Surrogate-model predictions

Q: What does ML-predicted HSE06 give for the As_O-W_Hf associate in monoclinic hafnium(IV) oxide in P2₁/c, No. 14?
A: The binding energy (positive if they attract) (As_O(+3) + W_Hf(+2) → As_O–W_Hf(+5)) is -0.67 eV.